Machine-learning estimates, not calculations

Calculations on O in place of one Hf atom paired with Si substituting for Hf in polar orthorhombic HfO2 with estimated HSE06 yield a stabilization energy of the pair in O_Hf(+1) + Si_Hf(0) → O_Hf–Si_Hf(+1) of 1.16 eV. Calculations on the As-on-Si substitution paired with substitutional N on the Si site at nearest-neighbour distance in 3C-SiC with estimated HSE06 yield an association energy for As_Si(+1) + N_Si(0) + e⁻ → As_Si–N_Si(0) of 0.48 eV.